Surrogate-model predictions

| Crystal | Method | Remark | Result |
|---|---|---|---|
| film of Mo2B(001) (I4/mcm) on Fe4N(100) (Pm-3m) | ML-estimated r2SCAN+rVV10 | - | separation work 6.51 J/m² |
| Pb(111) on N-ended Ti3AlN(001) (antiperovskite structure) | ML-estimated r2SCAN+rVV10 | this method has passed no lab check, and failed one on pairs that react | ideal work of separation (W_sep) 1.41 J/m² |
| film of LuIr2(111) (Fd-3m) on CaTe(100) (Fm-3m) | ML-estimated r2SCAN+rVV10 | this method failed a lab check: work of separation | separation work 1.63 J/m² |
| film of ErAuSn(110) (F-43m) on RbI(110) (Fm-3m) | ML-estimated r2SCAN+rVV10 | - | separation work 0.54 J/m² |
| film of TiB2(10-11) (P6/mmm) on Bi4Se3(0001) (R-3m) | ML-estimated r2SCAN+rVV10 | - | separation work 1.31 J/m² |
| film of CrB4(001) (Pnnm) on Mo2GaC(0001) (P63/mmc) | ML-estimated r2SCAN+rVV10 | - | separation work 5.63 J/m² |
| film of NbSe3(001) (P21/m) on ZrTe3(001) (P21/m) | ML-estimated r2SCAN+rVV10 | - | separation work 0.32 J/m² |
| interface between Os(0001) and TiO2(101) (anatase structure) | ML-estimated r2SCAN+rVV10 | this method failed a lab check: a work of adhesion's change between two substrates | ideal work of separation (W_sep) 1.23 J/m² |